ML-r2SCAN predicts that orthorhombic Hf₂Hg₇N₄Ti₉ (space group Fmm2, #42) has a predicted band gap of 0.00 eV.
ML-r2SCAN gives a CoSi contact on α-Ga₂O₃(0001) an interface energy of 0.71 J/m².